Calculated results with some random noise added

| Crystal | System | Functional | Remark | Binding energy (positive if they attract) (Al_Hf(+1) + F_O(+1) → Al_Hf–F_O(+2)) [eV] |
|---|---|---|---|---|
| monoclinic HfO2 | complex of Al on the Hf site and F on the O site | approximate HSE06 | the host may rearrange around Al_Hf–F_O(+2); the host may rearrange around Al_Hf(+1) | 0.07 |